orthorhombic AuSn4(010) contact to TiO2(112) (I41/amd); ML-r2SCAN+rVV10 with HSE06 band edges (remark: this method failed a lab check); Ec − EF at the interface 0.19 eV
AlAs1−xSbx (x = 0.25)/In0.25Ga0.75As0.25Sb0.75 heterojunction, strained to InP (110); ML-HSE06 + SOC (remark: this method failed a lab check); CBO (second layer relative to the first layer) -0.25 eV
NiCoO2 (01-12) surface (R-3m); an ML model of the study of adsorption in HSE06+D4 (starting from r2SCAN's structures); adsorption energy of oxygen from HSE06 with the D4 dispersion correction 2.63 eV
D03 LaMg3(111) deposited on orthorhombic SrCaGe(001); ML-r2SCAN+rVV10 (remark: this method failed a lab check); work of separation 1.27 J m-2
Cs2As2P (Pcca); ML-DFT-r2SCAN; bulk modulus 13.8 GPa
orthorhombic SnS(100) deposited on monoclinic LaNbO4(010); ML-r2SCAN+rVV10 (remark: this method failed a lab check); work of separation 0.40 J m-2
amorphous Ge:H (68 at.% Ge and 32 at.% H, ρ = 1.797 g/cm³); ML-DFT-r2SCAN (remark: a learned potential made the glass); dielectric constant κ (static) 14.8
Ru2CuSn (P42nm); ML-DFT-r2SCAN; modulus of rigidity (G) 81 GPa
MgHfNiIr (F-43m); ML-DFT-r2SCAN (remark: without LO-TO splitting); highest phonon wavenumber at q = 0 (without LO–TO splitting) 258 cm^-1
amorphous Zr45Mo28Al27 oxide; ML-r2SCAN+rVV10 (remark: a learned potential made the glass); E-modulus 104 GPa
yttrium metaphosphate (Cc), Y_P + P_Y antisite pair, charge: 0; ML-DFT-r2SCAN; antisite pair formation energy (nearby sites) 4.51 eV
Ca3GeO4Cl2 (Pnma); ML-DFT-r2SCAN; formation enthalpy -2.81 eV per atom